Please note that all values here are machine-learned estimates of the indicated method's results, not actual calculations or measurements. Some random noise has been added.

ML-estimated HSE06 puts the binding energy (separated minus paired, all defects neutral) for the Cu interstitial in the first coordination shell of an extra Pt atom between lattice sites in HfSiO4 (I41/amd) at 0.92 eV.
Within the ML-estimated HSE06 approximation, the neutral binding energy (referenced to the two isolated neutral defects, positive if pairing is favoured) for the Au-on-Ti substitution adjacent to one S atom in place of a host O atom in anatase TiO2 takes the value about 1.34 eV.
The predicted pair binding strength (energy by which the neutral pair lies below its separate neutral constituents) for Hf at a site normally held by W directly beside Ba occupying one W site in monolayer WS2, using ML-estimated HSE06, is about 0.6 eV.
For the nearest-neighbour pair of Sb occupying one Te site and the Sb_Mo substitutional defect in monolayer MoTe2, the ML-estimated HSE06 pair stabilization energy (energy saved by combining two neutral defects into a neutral complex) is 0.7 eV.
The short answer is that the ML-estimated HSE06 neutral-state binding energy for an empty C lattice site in SiC (P63mc) after capturing the Mo_i defect is 4.70 eV.
The value we adopt for the ML-estimated HSE06 complex binding energy (sum of the two neutral formation energies minus that of the neutral pair) of P substituting for O next to a vacancy left by a missing O atom in rutile SnO2 is 1.9 eV.
Q: What is the ML-estimated HSE06 pair binding energy (neutral charge states, negative if unbound) for the S interstitial in the first coordination shell of a single N atom replacing O in polar orthorhombic HfO2? A: 1.0 eV.
For a system consisting of ZrSiO4 containing one P atom in place of a host O atom and vanadium substituting for Zr as nearest neighbours, the ML-estimated HSE06 pair binding energy (neutral charge states, negative if unbound) is 5.1 eV.
Checked the ML-estimated HSE06 binding energy for substitutional Sb on the Mo site in the first coordination shell of one Sb atom in place of a host Mo atom in monolayer MoTe2 (remark: all defects neutral) and got 0.8 eV.
Checked the ML-estimated HSE06 neutral binding energy (referenced to the two isolated neutral defects, positive if pairing is favoured) for the first-neighbour pair formed by one Li atom in place of a host Zn atom and one F atom in an interstitial position in ZnTe (F-43m) and got about 1.0 eV.
Turning to a single Ti atom replacing Te and Bi on the Mo sublattice in adjacent positions in the monolayer MoTe2 lattice, the ML-estimated HSE06 neutral-state binding energy amounts to 1.5 eV.
Question: For the first-neighbour pair formed by the Y_Sn substitutional defect and an extra Co atom between lattice sites in litharge-type SnO, what is the binding energy (separated minus paired, all defects neutral) in ML-estimated HSE06? Answer: -0.04 eV.
Within the ML-estimated HSE06 approximation, the binding energy (drop in energy from two distant neutral defects to one neutral pair) for the first-neighbour pair formed by Pt at a site normally held by B and the Hf_i defect in BAs (F-43m) takes the value 1.0 eV.
The short answer is that the ML-estimated HSE06 neutral binding energy (referenced to the two isolated neutral defects, positive if pairing is favoured) for the first-neighbour pair formed by interstitial N and C at a site normally held by O in SnO (P4/nmm) is 1.8 eV.
